Surrogate-model predictions

With estimated r2SCAN, we obtain for substitutional Mn on the Si sublattice diffusing with a Si vacancy, q = -1 in 4H-SiC a long-range migration barrier of 4.21 eV.